Calculated results with some random noise added

Diffusion of interstitial As in bulk 2H-MoS2 (neutral charge state, unpaired electrons: 1) was studied in approximate r2SCAN (remark: r2SCAN's barrier changed by -0.16 eV from the smaller supercell to the larger, so it may not be converged in the cell's size; By r2SCAN's final energies the form with 3 unpaired electrons is 0.04 eV lower, but its own barrier failed a test), where its migration energy in the (0 0 1) plane equals 0.27 eV. Within approximate HSE06, the (B_Si–P_C) defect complex in 4H-CSi (remark: B_Si–P_C(+1) can rearrange into a lower defect; B_Si–P_C(0) can rearrange into a lower defect; at or just beyond a band edge in HSE06) is found to have a (+/0) level relative to the valence band maximum of -0.21 eV.